Au3AgZn3AlSr2 (space group P-4m2) by ML-r2SCAN meta-GGA -> resistivity–mean free path product along the best axis 12.1 ×10⁻¹⁶ Ω m²
Sn4PtRhCa2 (space group Amm2) by ML-r2SCAN meta-GGA -> resistivity–mean free path product along the best axis 16.4 ×10⁻¹⁶ Ω m²
Zr4IrAu3 (space group Pmmm) by ML-r2SCAN meta-GGA -> resistivity–mean free path product along the best axis 8.3 ×10⁻¹⁶ Ω m²
Sc2Co4Ni3C3 (space group I-4m2) by ML-r2SCAN meta-GGA -> resistivity–mean free path product along the best axis 20.6 ×10⁻¹⁶ Ω m²